Task: estimate the ML-r²SCAN result for Hf3Sc7Mn3Si8 (space group I4/mmm).
Answer: ρ0 × λ 38 ×10⁻¹⁶ Ω m²

Task: estimate the ML-r2SCAN+rVV10 shifted to the HSE06 gap result for SrTe2 (space group Pnma).
Answer: index of refraction along c at a wavelength of 589 nm 3.3

Q: What does ML-r2SCAN+U and HSE06 give for CuFeBi4Se8 (space group F-43m)?
A: The maximum energy harvesting figure of merit is 0.0 GPa.

Task: estimate the ML-r²SCAN result for Sc3Te4 (space group I-43m).
Answer: root-mean-square Fermi velocity 2.8 ×10⁵ m/s